# Surrogate-model predictions for materials that may not exist (not first-principles results)

1. Mg2GaAl (P4/mmm): ML-r²SCAN σ_abs/V for a small spherical nanoparticle in water at λ = 700–1350 nm 2.88 μm²/μm³
2. LaHoAlSiGeOs2 (P3m1): ML-r²SCAN σ_abs/V for a small spherical nanoparticle in water at λ = 700–1350 nm 6.00 μm²/μm³
3. InPt9Ta2 (P4/mmm): ML-r²SCAN σ_abs/V for a small spherical nanoparticle in water at λ = 700–1350 nm 2.61 μm²/μm³
4. MoNb2Hf (P4/mmm): ML-r²SCAN σ_abs/V for a small spherical nanoparticle in water at λ = 700–1350 nm 4.40 μm²/μm³
5. Au2Rh2Zn5Ca2Ba8 (Imm2): ML-r²SCAN σ_abs/V for a small spherical nanoparticle in water at λ = 700–1350 nm 7.01 μm²/μm³
6. AgMg2Ca8 (C2/m): ML-r²SCAN σ_abs/V for a small spherical nanoparticle in water at λ = 700–1350 nm 5.49 μm²/μm³
7. ZnFeRu4Rh5 (Immm): ML-r²SCAN σ_abs/V for a small spherical nanoparticle in water at λ = 700–1350 nm 1.84 μm²/μm³
8. Au9Co2Fe4Hf3 (Pm-3m): ML-r²SCAN σ_abs/V for a small spherical nanoparticle in water at λ = 700–1350 nm 4.90 μm²/μm³
9. Mg3Fe3Al (R-3m): ML-r²SCAN σ_abs/V for a small spherical nanoparticle in water at λ = 700–1350 nm 5.17 μm²/μm³
10. PdZn7U16Mg16 (I-43m): ML-r²SCAN σ_abs/V for a small spherical nanoparticle in water at λ = 700–1350 nm 3.44 μm²/μm³
11. Al3Au2NiHf3 (P-62m): ML-r²SCAN σ_abs/V for a small spherical nanoparticle in water at λ = 700–1350 nm 4.49 μm²/μm³
12. Pd2CoBi8 (P4/mmm): ML-r²SCAN σ_abs/V for a small spherical nanoparticle in water at λ = 700–1350 nm 3.30 μm²/μm³
13. Nb5Co2B4 (Fmmm): ML-r²SCAN σ_abs/V for a small spherical nanoparticle in water at λ = 700–1350 nm 4.26 μm²/μm³
14. Ga3Ni2RuSc3 (Cmmm): ML-r²SCAN σ_abs/V for a small spherical nanoparticle in water at λ = 700–1350 nm 6.29 μm²/μm³
15. IrMgSi6 (Pmc21): ML-r²SCAN σ_abs/V for a small spherical nanoparticle in water at λ = 700–1350 nm 3.91 μm²/μm³
16. Ir2ThLu (R3m): ML-r²SCAN σ_abs/V for a small spherical nanoparticle in water at λ = 700–1350 nm 4.49 μm²/μm³
17. Hf2RhAl3 (P63/mmc): ML-r²SCAN σ_abs/V for a small spherical nanoparticle in water at λ = 700–1350 nm 5.18 μm²/μm³
18. Pt14Co9Fe7Ga3Ca (Pmmn): ML-r²SCAN σ_abs/V for a small spherical nanoparticle in water at λ = 700–1350 nm 4.22 μm²/μm³
19. RhPd14Ag7Cr7Li4 (R-3m): ML-r²SCAN σ_abs/V for a small spherical nanoparticle in water at λ = 700–1350 nm 4.60 μm²/μm³
20. Ti7Si3 (Im-3m): ML-r²SCAN σ_abs/V for a small spherical nanoparticle in water at λ = 700–1350 nm 5.16 μm²/μm³
21. Bi2Sc4SbAs (P3m1): ML-r²SCAN σ_abs/V for a small spherical nanoparticle in water at λ = 700–1350 nm 4.84 μm²/μm³
22. MgSc4Zn3Si9Ir7 (P-4m2): ML-r²SCAN σ_abs/V for a small spherical nanoparticle in water at λ = 700–1350 nm 6.17 μm²/μm³
23. Ga3PdHf2 (P63/mmc): ML-r²SCAN σ_abs/V for a small spherical nanoparticle in water at λ = 700–1350 nm 5.52 μm²/μm³
24. Sn5V3Ta3Sb3Te19Se5 (P21/m): ML-r²SCAN+rVV10 σ_abs/V for a small spherical nanoparticle in water at λ = 700–1350 nm 3.16 μm²/μm³
25. La4PdPt3 (Pmm2): ML-r²SCAN σ_abs/V for a small spherical nanoparticle in water at λ = 700–1350 nm 9.9 μm²/μm³
26. Sc3Ru2Al4 (C2/m): ML-r²SCAN σ_abs/V for a small spherical nanoparticle in water at λ = 700–1350 nm 5.09 μm²/μm³
27. W2CuFe5Al6Zr4 (P312): ML-r²SCAN σ_abs/V for a small spherical nanoparticle in water at λ = 700–1350 nm 4.31 μm²/μm³
28. ZrAuHo (P-62m): ML-r²SCAN σ_abs/V for a small spherical nanoparticle in water at λ = 700–1350 nm 5.02 μm²/μm³
29. Hf3Ge3Pd9Rh2 (R3): ML-r²SCAN σ_abs/V for a small spherical nanoparticle in water at λ = 700–1350 nm 4.24 μm²/μm³
30. Ta6Al2Ge9Pd23 (Cmmm): ML-r²SCAN σ_abs/V for a small spherical nanoparticle in water at λ = 700–1350 nm 4.23 μm²/μm³
31. SnNi3GaO3 (P-6m2): ML-r²SCAN σ_abs/V for a small spherical nanoparticle in water at λ = 700–1350 nm 8.04 μm²/μm³
32. PdNiLaCa (Amm2): ML-r²SCAN σ_abs/V for a small spherical nanoparticle in water at λ = 700–1350 nm 6.05 μm²/μm³